amorphous SiO2/HfO2 stack with an oxide layer whose cations are 50% gadolinium and 50% tungsten / ML-r2SCAN meta-GGA (remark: a learned potential made the glass; this method failed a lab check; the HfO2 is largely crystalline) / change in threshold voltage -0.251 V
amorphous SiO2/HfO2 stack with an oxide layer whose cations are 75% holmium and 25% gadolinium / ML-r2SCAN meta-GGA (remark: a learned potential made the glass; this method failed a lab check; the HfO2 is largely crystalline) / change in threshold voltage -0.367 V